Surrogate-model predictions

{"compound": "HfO2", "space_group": "P21/c", "system": "Mn migration by the interstitial mechanism, monoclinic, charge +4", "method": "ML-HSE06", "migration barrier [eV]": 2.74}
{"compound": "zinc-blende BAs", "space_group": "F-43m, #216", "system": "interstitial La diffusion, q=+3", "method": "ML-estimated r2SCAN", "migration barrier [eV]": 2.11}
{"compound": "ZrO2", "space_group": "P42/nmc", "system": "Ag migration by the interstitial mechanism, tetragonal, charge +2", "method": "surrogate r2SCAN", "migration barrier [eV]": 1.86}
{"compound": "GeO2", "space_group": "P42/mnm", "system": "C migration by the interstitial mechanism, rutile, charge +4", "method": "ML-HSE06", "migration barrier [eV]": 1.47}
{"compound": "wurtzite BeO", "space_group": "P6_3mc, #186", "system": "interstitial Re diffusion, q=+1", "method": "ML-predicted r2SCAN", "migration barrier [eV]": 2.02}
{"compound": "Si", "system": "interstitial Ni diffusion, q=+1", "method": "ML-estimated HSE06", "migration barrier [eV]": 0.22}
{"compound": "β-Si3N4", "space_group": "P6_3/m, #176", "system": "interstitial Au diffusion, q=0", "method": "ML-estimated r2SCAN", "migration barrier [eV]": 0.22}
{"compound": "Ge", "system": "vacancy-assisted diffusion of substitutional H on Ge sites, q=+1", "method": "ML-predicted r2SCAN", "migration barrier [eV]": 1.27}
{"compound": "ZnTe", "system": "interstitial Br diffusion, q=+1", "method": "ML-predicted r2SCAN", "migration barrier [eV]": 0.68}
{"compound": "diamond-cubic C", "space_group": "Fd-3m, #227", "system": "interstitial Y diffusion, q=+3", "method": "surrogate r2SCAN", "migration barrier [eV]": 2.73}
{"compound": "ZnSe", "system": "vacancy-assisted diffusion of substitutional Ti on Zn sites, q=-2", "method": "ML-estimated r2SCAN", "migration barrier [eV]": 1.5}
{"compound": "4H-SiC", "space_group": "P6_3mc, #186", "system": "interstitial P diffusion, q=+1", "method": "ML-predicted r2SCAN", "migration barrier [eV]": 1.61}